{"compound": "Sb dissolved in Ir at 450 K", "method": "ML-r2SCAN meta-GGA", "free energy of segregation to grain boundaries [eV]": -1.08}
{"compound": "Zn in Rh at 750 K", "method": "ML-r2SCAN meta-GGA", "free energy of segregation to grain boundaries [eV]": -0.24}
{"compound": "Mn solute in hcp Co at 700 K", "method": "ML-r2SCAN meta-GGA", "free energy of segregation to grain boundaries [eV]": -0.22}
{"compound": "Br dissolved in Al at 450 K", "method": "ML-r2SCAN meta-GGA", "free energy of segregation to grain boundaries [eV]": -1.65}
{"compound": "As dissolved in Al at 450 K", "method": "ML-r2SCAN meta-GGA", "free energy of segregation to grain boundaries [eV]": -0.50}
{"compound": "Zr dissolved in Ni at 400 K", "method": "ML-r2SCAN meta-GGA", "free energy of segregation to grain boundaries [eV]": -1.16}
{"compound": "La dissolved in W at 650 K", "method": "ML-r2SCAN meta-GGA", "free energy of segregation to grain boundaries [eV]": -2.70}
{"compound": "In dissolved in Pt at 700 K", "method": "ML-r2SCAN meta-GGA", "free energy of segregation to grain boundaries [eV]": -0.17}
{"compound": "Sn in Pd at 550 K", "method": "ML-r2SCAN meta-GGA", "free energy of segregation to grain boundaries [eV]": -0.25}
{"compound": "Cr in Ta at 550 K", "method": "ML-r2SCAN meta-GGA", "free energy of segregation to grain boundaries [eV]": -0.62}
{"compound": "Ir dissolved in Au at 750 K", "method": "ML-r2SCAN meta-GGA", "free energy of segregation to grain boundaries [eV]": -0.06}
{"compound": "Re in Al at 750 K", "method": "ML-r2SCAN meta-GGA", "free energy of segregation to grain boundaries [eV]": -0.29}
{"compound": "H solute in hcp Co at 750 K", "method": "ML-r2SCAN meta-GGA", "free energy of segregation to grain boundaries [eV]": -0.17}
{"compound": "Bi in Ti at 900 K", "method": "ML-r2SCAN meta-GGA", "free energy of segregation to grain boundaries [eV]": -0.37}
{"compound": "Pb dissolved in Ag at 500 K", "method": "ML-r2SCAN meta-GGA", "free energy of segregation to grain boundaries [eV]": -0.32}
{"compound": "F dissolved in Ni at 550 K", "method": "ML-r2SCAN meta-GGA", "free energy of segregation to grain boundaries [eV]": -1.46}